Estimates for ideal, clean interfaces

| compound | functional | remark | work of separation [J/m²] |
|---|---|---|---|
| orthorhombic Pd3Te2(021) on β-YSF(0001) | ML-estimated r2SCAN+rVV10 | this method failed a lab check: work of separation | 0.47 |
| cubic Ge(110) on cubic CoAl2O4(110) | ML-estimated r2SCAN+rVV10 | - | 1.44 |
| cubic SrMg(111) on rhombohedral CuInO2(01-12) | ML-estimated r2SCAN+rVV10 | this method failed a lab check: work of separation | 1.6 |
| trigonal Er2O2Se(0001) on SiO2(001) (P41212) | ML-estimated r2SCAN+rVV10 | - | 2.04 |
| monoclinic SrNb2O6(010) on half-Heusler ZrCoBi(110) | ML-estimated r2SCAN+rVV10 | - | 1.49 |
| P63/mmc Tc(0001) on Pm-3m RbGeI3(110) | ML-estimated r2SCAN+rVV10 | this method failed a lab check: work of separation | 1.45 |
| fcc Cu(110) on monoclinic PbTi3O7(100) | ML-estimated r2SCAN+rVV10 | this method failed a lab check: work of separation | 1.02 |
| C2/m Ga2O3(100) on Fm-3m PbSe(111) | ML-estimated r2SCAN+rVV10 | - | 0.34 |
| Nb(110)/Si-terminated W5Si3(110) (W5Si3 structure) stack | ML-estimated r2SCAN+rVV10 | this method has passed no lab check, and failed one on pairs that react | 4.18 |
| P63/mmc NiSb(10-10) on Pm-3m HoTl(100) | ML-estimated r2SCAN+rVV10 | - | 2.59 |
| orthorhombic PtSi(101) on tetragonal CuGaSe2(110) | ML-estimated r2SCAN+rVV10 | this method failed a lab check: work of separation | 1.26 |
| Fm-3m TiN(100) on I-42d AgAlSe2(101) | ML-estimated r2SCAN+rVV10 | this method failed a lab check: work of separation | 1 |
| P63mc Ru7B3(0001) on P63/mmc Ti(0001) | ML-estimated r2SCAN+rVV10 | - | 6.28 |
| hexagonal AlB2(10-11) on tetragonal MgF2(101) | ML-estimated r2SCAN+rVV10 | this method failed a lab check: work of separation | 0.58 |
| antiperovskite Ti3InN(100) on orthorhombic BaCu2Se2(100) | ML-estimated r2SCAN+rVV10 | this method failed a lab check: work of separation | 2.4 |
| orthorhombic FeAl6(100) on hexagonal Cr2AlC(10-10) | ML-estimated r2SCAN+rVV10 | - | 2.13 |
| Pm-3m KTaO3(110) on Fm-3m KI(110) | ML-estimated r2SCAN+rVV10 | - | 0.55 |
| orthorhombic YGe(111) on tetragonal Nb5Te4(110) | ML-estimated r2SCAN+rVV10 | - | 1.14 |
| CsCl-type ThTe(110) on cubic YB12(111) | ML-estimated r2SCAN+rVV10 | - | 3.51 |
| bcc Nb(110) on tetragonal Cr5B3(101) | ML-estimated r2SCAN+rVV10 | - | 5.47 |
| C15 PrMg2(100) on cubic TiW(100) [bcc (100)] | ML-estimated r2SCAN+rVV10 | - | 2.72 |
| cubic TiN(100) on cubic BaF2(110) | ML-estimated r2SCAN+rVV10 | this method failed a lab check: work of separation | 0.64 |
| Au(001)/TiO2(100) (rutile structure) stack | ML-estimated r2SCAN+rVV10 | this method failed a lab check: a work of adhesion's change between two substrates | 0.5 |
| fcc Ac(110) on orthorhombic Sr2SnS4(010) | ML-estimated r2SCAN+rVV10 | this method failed a lab check: work of separation | 2.24 |